Formula & Space group & Case & Functional & Remark & Result \\
\hline
K0.5Ag0.5SbO3/KTaO3 on KTa0.25Nb0.75O3(001) & - & - & an ML model of a dielectric-dependent hybrid + spin-orbit coupling & this method failed a lab check & valence band offset (K₀.₅Ag₀.₅SbO₃ relative to KTaO₃) 0.6 eV \\
face-centered cubic silver & - & dilute Bi solute & ML-r²SCAN & - & solution energy referenced to the solute's elemental chemical potential 0.6 eV \\
barium titanate & C222₁ & Cuᵢ defect & ML-r2SCAN with HSE06 band edges & further charges may be stable & (+/0) donor level above the valence band 3.4 eV \\
Mo₂S₃/AlGaSb₂(001) & - & - & ML-r2SCAN with HSE06 band edges & this method failed a lab check & n-SBH 0.6 eV \\
BiHfS & P2₁3 & - & ML-GGA-PBEsol & - & incompressibility 89 GPa \\
Mn₃Pd₂ & C2/m & - & ML-HSE & - & estimated energy gap 0.0 eV \\
GaAsSb (Sb content 68.75%)–InGaAs (In content 12.5%) heterointerface, pseudomorphic on GaAs(110) & - & - & ML-HSE06 + spin-orbit coupling & this method failed a lab check & valence band offset (GaAs₀.₃₁₂₅Sb₀.₆₈₇₅ relative to In₀.₁₂₅Ga₀.₈₇₅As) 0.8 eV \\
Lu₃PrO₇(011) slab & Cmcm & from the bulk band edges & ML-r²SCAN & 4f levels left out & E_vac − E_VBM 5.8 eV \\
Sr4SiSb3F27 & P-3 & In on Si's site & an ML model of the study of a defect (r2SCAN, against HSE06's band edges, with one trapped carrier's self-interaction removed) & further charges may be stable & ΔH_f of the defect at E_F = E_VBM + E_g/2 in its most favorable growth limit 0.4 eV \\
YB₂(101̄1) (P6/mmm) deposited on Ge(110) (Fd3̄m) & - & - & ML-r2SCAN+rVV10 & this method failed a lab check & ideal work of separation 2.2 J/m2 \\
AgAlSe₂(101) (I4̄2d) deposited on TiTc(100) (Pm3̄m) & - & - & ML-r2SCAN+rVV10 & this method failed a lab check & ideal work of separation 2.7 J/m2 \\
AgMnSb & P4/nmm & - & ML-HSE & - & estimated energy gap 0.0 eV \\
La₃TaO₇(110) (Cmcm) deposited on HfS₂(0001) (P3̄m1) & - & - & ML-r2SCAN+rVV10 & this method failed a lab check & ideal work of separation 0.5 J/m2 \\
Ba4Pt2Ga3 & C2/m & - & ML-r²SCAN & - & electron-phonon resistivity at 300 K 99 μΩ·cm \\
OsTc₃N₂ & P6₃/mmc & neutral v_Tc defect, Tc-rich & ML-r²SCAN & - & energy of formation 2.1 eV \\
NdTmO₂Te & C2 & - & ML-r2SCAN+U & without LO-TO splitting & highest phonon wavenumber at q = 0 (without LO–TO splitting) 527 1/cm \\